Surrogate-model predictions

Within surrogate HSE06, a complex of Sn substituting for Hf and substitutional O on the Hf site at nearest-neighbour separation in ferroelectric orthorhombic HfO2 is found to have an energy gain upon O_Hf(0) + Sn_Hf(0) → O_Hf–Sn_Hf(0) of 0.4 eV.